LaAl3Ga4 (P21/c) | ML-r²SCAN | predicted band gap: 0.00 eV
Ge1 Rh1 Te1 (Pbca), Co_Te | ML-HSE (remark: further charges may be stable) | transition level above valence band (0/-1): 0.21 eV